Estimated by a model fitted to DFT

compound, method, remark, W_sep [J/m^2]
Pbam Y₄C₅ (010)/Pnma Cr₃C₂ (001), ML-r²SCAN+rVV10, -, 3.6
K(110) on W2C(101) (ζ-Fe2N structure), ML-r²SCAN+rVV10, "this method has passed no lab check, and failed one on pairs that react", 1
Fm-3m Fe₃Si (100)/Cmcm BaCu₄S₃ (010), ML-r²SCAN+rVV10, this method failed a lab check: work of separation, 1.7
P2₁/c MoO₂ (100)/P4/nmm InBi (102), ML-r²SCAN+rVV10, -, 0.7
R32 Ni₃S₂ (21-31)/Pm-3m FeNi₃ (110), ML-r²SCAN+rVV10, -, 2.7
Cmcm LaRh (010)/Cmc2₁ SrBi₂Ta₂O₉ (100), ML-r²SCAN+rVV10, this method failed a lab check: work of separation, 2.2
Pnnm CuSe₂ (010)/P-4m2 InGaSb₂ (112) [zincblende (110)], ML-r²SCAN+rVV10, this method failed a lab check: work of separation, 0.5
Fm-3m ScSb (100)/F-43m ScPtSb (100), ML-r²SCAN+rVV10, this method failed a lab check: work of separation, 1.4
Fd-3m TiW (100) [bcc (100)]/P4₂/mnm IrO₂ (100), ML-r²SCAN+rVV10, -, 5.6
Pbam Ru₅Si₃ (110)/F-43m ScPtSb (110), ML-r²SCAN+rVV10, this method failed a lab check: work of separation, 2.8
P2/c GdTaO₄ (010)/I4/mmm Sm₂O₂Te (101), ML-r²SCAN+rVV10, -, 0.9
P6/mmm YSi₂ (10-10)/Pm-3m TbZn (100), ML-r²SCAN+rVV10, -, 2.6
Pm-3m FeRh (110)/Fd-3m C (110), ML-r²SCAN+rVV10, this method failed a lab check: work of separation, 4.2
Ia-3 Mg₃P₂ (110)/Pbam Pb₃O₄ (100), ML-r²SCAN+rVV10, -, 1.6
Fd-3m YPt₂ (110)/P6₃/mmc Ru (0001), ML-r²SCAN+rVV10, -, 3.6
Ga(010) on SrO-ended SrTiO3(001) (cubic perovskite structure), ML-r²SCAN+rVV10, this method failed a lab check: a work of adhesion's change between two substrates, 0.7
Ce (001) coating on molybdenum disilicide-type WSi₂ (101), ML-r²SCAN+rVV10, "this method has passed no lab check, and failed one on pairs that react", 3.3
I4/mmm HfH₂ (101)/I4/mmm Ba₂SnO₄ (001), ML-r²SCAN+rVV10, this method failed a lab check: work of separation, 0.8
Fm-3m Li₂Se (110)/Fm-3m Cs₂PtCl₆ (110), ML-r²SCAN+rVV10, -, 0.2
P6₃/mmc Ti₃Al (0001)/Cmc2₁ Ge₂ON₂ (110), ML-r²SCAN+rVV10, this method failed a lab check: work of separation, 3.2
Fd-3m PrPt₂ (110)/I4/mcm W₅Si₃ (110), ML-r²SCAN+rVV10, -, 3.7
Im-3m Na(110) on P-6m2 MoC(11-20), ML-r²SCAN+rVV10, -, 1.5
Fd-3m YIr2(100) on I41/a CaMoO4(001), ML-r²SCAN+rVV10, this method failed a lab check: work of separation, 1.9
Pm-3m LuMg (100)/P-3m1 Ta₂C (01-11), ML-r²SCAN+rVV10, -, 2.9
P4₂/mnm GeO₂ (100)/Cmc2₁ K₂S₃ (110), ML-r²SCAN+rVV10, -, 0.4
Fm-3m ThN (100)/P6/mmm LaCu₂ (0001), ML-r²SCAN+rVV10, -, 2.4
P4/mmm PdHg (111)/Fm-3m TaN (100), ML-r²SCAN+rVV10, -, 1.9
F-43m ScNiBi (100)/I-42d CdSiAs₂ (101), ML-r²SCAN+rVV10, -, 1.2
Fm-3m VN (100)/Pm-3m SrMg (100), ML-r²SCAN+rVV10, -, 1.5
I4/mcm TiSb₂ (110)/Fddd TiSi₂ (111), ML-r²SCAN+rVV10, -, 2
CoAl (110) coating on ilmenite-type MgTiO₃ (10−14), ML-r²SCAN+rVV10, this method failed a lab check: a work of adhesion's change between two substrates, 1.3
Pm-3m Po (100)/Fm-3m Au (111), ML-r²SCAN+rVV10, -, 1.1